Within ML-DFT-r2SCAN, Mg3 Mn1 O4 [C2/m] (for T = 300 K) is found to have a four-phonon percentage of the total scattering rate of heat-carrying phonons of 7.7.